Machine-learning estimates, not calculations

{"compound": "θ-alumina", "space_group": "C2/m, No. 12", "system": "niobium–vacancy pair moving on the aluminum sublattice, q=-1", "method": "ML-predicted hybrid DFT (HSE06)", "migration barrier [eV]": 2.79}